{"formula": "non-crystalline ZnSnSiOx (Zn:Sn:Si = 53:24:23)", "xc": "ML-r2SCAN+rVV10", "remark": "a learned potential made the glass", "elastic modulus (E) [GPa]": 96}
{"formula": "non-crystalline SiSrBOx (Si:Sr:B = 50:32:18)", "xc": "ML-r2SCAN+rVV10", "remark": "a learned potential made the glass", "elastic modulus (E) [GPa]": 56}
{"formula": "amorphous Ti76Y24 oxide", "xc": "ML-r2SCAN+rVV10", "remark": "a learned potential made the glass", "elastic modulus (E) [GPa]": 123}
{"formula": "non-crystalline SiAlZrOx (Si:Al:Zr = 52:35:13)", "xc": "ML-r2SCAN+rVV10", "remark": "a learned potential made the glass", "elastic modulus (E) [GPa]": 87}
{"formula": "non-crystalline BMgSiOx (B:Mg:Si = 50:36:14)", "xc": "ML-r2SCAN+rVV10", "remark": "a learned potential made the glass", "elastic modulus (E) [GPa]": 70}
{"formula": "non-crystalline Si-Y-O-N (cation ratio Si:Y = 84:16, N/(N+O) = 0.39)", "xc": "ML-r2SCAN+rVV10", "remark": "a learned potential made the glass", "elastic modulus (E) [GPa]": 129}
{"formula": "amorphous Ta54Bi26Co20 oxide", "xc": "ML-r2SCAN+rVV10", "remark": "a learned potential made the glass", "elastic modulus (E) [GPa]": 77}
{"formula": "amorphous Zr64Sn36 oxide", "xc": "ML-r2SCAN+rVV10", "remark": "a learned potential made the glass", "elastic modulus (E) [GPa]": 133}
{"formula": "non-crystalline Sb–Te–Se (47 at.% Sb, 25 at.% Te and 28 at.% Se)", "xc": "ML-r2SCAN+rVV10", "remark": "a learned potential made the glass", "elastic modulus (E) [GPa]": 21.4}
{"formula": "non-crystalline SiZrBOx (Si:Zr:B = 59:27:14)", "xc": "ML-r2SCAN+rVV10", "remark": "a learned potential made the glass", "elastic modulus (E) [GPa]": 64}
{"formula": "amorphous Ta66Mg20Sr10Sc4 oxide", "xc": "ML-r2SCAN+rVV10", "remark": "a learned potential made the glass", "elastic modulus (E) [GPa]": 95}
{"formula": "non-crystalline SnInAlZnOx (Sn:In:Al:Zn = 45:26:16:13)", "xc": "ML-r2SCAN+rVV10", "remark": "a learned potential made the glass", "elastic modulus (E) [GPa]": 123}
{"formula": "non-crystalline Zr-La-Mg-Hf-O-N (cation ratio Zr:La:Mg:Hf = 34:32:20:14, N/(N+O) = 0.12)", "xc": "ML-r2SCAN+rVV10", "remark": "a learned potential made the glass", "elastic modulus (E) [GPa]": 111}
{"formula": "amorphous Al67Si28B5 oxynitride with 44% N", "xc": "ML-r2SCAN+rVV10", "remark": "a learned potential made the glass", "elastic modulus (E) [GPa]": 180}
{"formula": "non-crystalline tellurium barium oxide (Ba/(Te+Ba) = 0.14)", "xc": "ML-r2SCAN+rVV10", "remark": "a learned potential made the glass", "elastic modulus (E) [GPa]": 39.1}
{"formula": "non-crystalline Hf-Zr-Si-O-N (cation ratio Hf:Zr:Si = 53:24:23, N/(N+O) = 0.47)", "xc": "ML-r2SCAN+rVV10", "remark": "a learned potential made the glass", "elastic modulus (E) [GPa]": 153}